- amorphous Al12Ge14S50Se24: an ML model of a learned potential ρ_mass 2.83 g/cm^3